Q: What does ML-r2SCAN+rVV10 give for CsInP2S7 [C2, monoclinic]?
A: The m_e* is 1.44 m_e.

Q: What does ML-r2SCAN+rVV10, without spin-orbit coupling, over all directions give for MgVS2 [P-6m2, hexagonal]?
A: The m_e* is 1.73 m_e.

Task: estimate the ML-r2SCAN+rVV10 result for C10H8V6O7 [P-1].
Answer: m_e* 10.9 m_e

Q: What does ML-r2SCAN+rVV10 give for C3H4BrMgN3S [P21/c, monoclinic]?
A: The m_e* is 5.6 m_e.